compound & symmetry & case & theory & remark & result \\
\hline
Si$_{0.75}$Ge$_{0.125}$Sn$_{0.125}$/Si heterojunction, (001) orientation, at the in-plane lattice constant of Si$_{0.25}$Ge$_{0.75}$ & - & - & ML-HSE06 + spin-orbit coupling & this method failed a lab check & conduction band offset (Si relative to Si$_{0.75}$Ge$_{0.125}$Sn$_{0.125}$) -0.38 eV \\
As$_2$O$_8$SrTi & C2/c & neutral vacancy on the As sublattice, As-rich & ML-r²SCAN & - & formation energy 8.11 eV \\